Surrogate-model predictions for real and hypothetical materials (not first-principles results):

Calculations on BiBa3As in P2_1/c, no. 14 with ML-r2SCAN+rVV10 yield an effective mass of electrons of 0.33 m0.
Calculations on KV3O12Se2 in P6_3, no. 173 with ML-DFT-r2SCAN yield an effective mass of electrons of 10.5 m0.
Calculations on Sn4Ca3As6 in P2_1/m, no. 11 with ML-r2SCAN+rVV10 yield an effective mass of electrons of 0.34 m0.
With ML-r2SCAN+rVV10, we obtain for Al2CdSiN4 in Cmc2_1, no. 36 an effective mass of electrons of 0.32 m0.